- ZnTiO3 (Pnma): ML-r2SCAN meta-GGA r2SCAN high-frequency relative permittivity 6.2
- TbSc<sub>3</sub>MnV<sub>3</sub>Fe<sub>4</sub> (Imma): ML-HSE06 hybrid DFT (remark: 4f levels left out) predicted VBM–CBM gap 0.0 eV
- SnTeS4 (P2/c): ML-r2SCAN meta-GGA K<sub>0</sub> 25 GPa
- LiGaTiO4 (Pna21): ML-r2SCAN meta-GGA formation energy from the elements -2.6 eV per atom
- TeS<sub>2</sub>(100) (C2), from the bulk band edges: ML-HSE06 hybrid DFT ionization potential (IP) 5.6 eV
- R-3m SnSb2Te4(0001) on P-4m2 InGaAs2(100) [zincblende (110)]: ML-r2SCAN+rVV10 with HSE06 band edges VBM of SnSb<sub>2</sub>Te<sub>4</sub> relative to InGaAs<sub>2</sub> 0.0 eV
- SrSn(BO3)2 (R-3), B migration by the vacancy mechanism, charge: 1, path: the easiest: ML-HSE06 on a learned potential's paths barrier height for migration 1.7 eV
- SnGeSe<sub>4</sub> (I-4): ML-r2SCAN meta-GGA K<sub>0</sub> 18 GPa
- NbTc<sub>2</sub>B<sub>4</sub>(011) (Immm): ML-r2SCAN meta-GGA E<sub>vac</sub> − E<sub>F</sub> 4.4 eV
- Si<sub>0.9</sub>Dy<sub>0.1</sub>O<sub>1.95</sub>/GaN heterojunction: ML-r2SCAN with hybrid band edges (remark: a learned potential made the glass; this method failed a lab check; 4f levels left out) CBM of Si<sub>0.9</sub>Dy<sub>0.1</sub>O<sub>1.95</sub> relative to GaN 3.8 eV
- SiO<sub>2</sub> covered by TaHf: ML-r2SCAN meta-GGA (remark: a learned potential made the glass; this method failed a lab check) eWF 3.8 eV
- C11H8ClN3O (P-1): ML-HSE06 hybrid DFT formation energy from the elements 0.0 eV per atom
- cubic TiW(111) [bcc (111)]/triclinic HfZrO<sub>4</sub>(001) [baddeleyite (001)]: ML-r2SCAN+rVV10 (remark: this method failed a lab check) separation work 2.7 J m-2
- Al<sub>2</sub>GaCu<sub>3</sub>Se<sub>3</sub>S<sub>3</sub> (C222): ML-r2SCAN, over all directions electron effective mass m* 0.23 m_e
- EuPaBiCl<sub>3</sub>O<sub>16</sub> (P-1): ML-r2SCAN meta-GGA formation energy from the elements -1.3 eV per atom
- amorphous Ge30Ga28S42: ML-r2SCAN+D3 (remark: a learned potential made the glass) predicted band gap excluding tail states 1.7 eV